All values below are estimates from a machine-learned model of what the named method would give, not calculations or measurements. Some random noise has been added.

If you need the interface segregation energy (lowest-energy interface site minus semiconductor bulk site) for substitutional As at the Ge(111) face beneath a layer of MoAl5 (relaxed from COD 1522874) (remark: an idealized interface), ML-estimated r2SCAN gives -1.75 eV.
With the ML-estimated HSE06 functional, the neutral-pair binding energy for a defect pair in bulk 2H-WS2 with In occupying one W site next to a single Bi atom replacing W works out to about 0.8 eV.
What does ML-estimated HSE06 give for the neutral-pair binding energy of Ge with Cd at a site normally held by Ge sitting right next to one Au atom in place of a host Ge atom? 1.4 eV.
The value we adopt for the ML-estimated r2SCAN film-substrate work of separation (including relaxation, with the impurity remaining on the surface where it is more stable) of an interface holding 1.3e15 H atoms per square centimetre between TiN(001) and ZrO2(100) (polar orthorhombic hafnia structure) (remark: not checked against measurements) is about 0.16 J/m².
With the ML-estimated r2SCAN functional, the relaxed work of separation (impurity left on the energetically preferred surface) for a film of La(111) on CrB-type TaB(111) with 5.9 Cl atoms per square nanometre at the interface (remark: not checked against measurements) works out to about 1.9 J/m².
The ML-estimated r2SCAN prediction for the relaxed film-substrate work of separation of a layer of Bi(0001) on a substrate of Ti-ended aluminium diboride-type TiB2(0001) with 2.43 ML of Si sandwiched between them (remark: not checked against measurements) is 0.19 J/m².
The neutral-pair binding energy obtained with ML-estimated HSE06 for the Ta-on-Ge substitution with Re at a site normally held by Si as its nearest neighbour in SiGe, ordered as zinc blende (the real alloy is random) is 2.47 eV.
Note that the ML-estimated HSE06 sequential binding energy (energy with which the preformed neutral cluster holds one further neutral interstitial) for a vacancy decorated with four S on adjacent substitutional sites in silicon after capturing an interstitial N atom is -1.56 eV.
In this work, the work of separation after relaxation for Zn(0001) on Li2O(110) (antifluorite structure) with N at 0.50 monolayer coverage between them (remark: this method failed a lab check: a work of adhesion's change between two substrates) at the ML-estimated r2SCAN+rVV10 level is about 0.5 J/m².
Q: What is the ML-estimated HSE06 binding energy (cost of moving the two defects far apart, all species neutral) for the Re_Ti substitutional defect directly beside an empty Ti lattice site in rutile TiO2? A: 3.58 eV.
Using ML-estimated HSE06, we find that the binding energy of the added interstitial for one Li atom in an interstitial position held at a vacancy with two Ge on neighbouring lattice sites in Si (remark: all defects neutral) is 1.4 eV.
Note on an interstitial vanadium atom immediately neighbouring the Li_i defect in SiGe: pair binding strength (energy by which the neutral pair lies below its separate neutral constituents) with ML-estimated HSE06 is 1.1 eV.
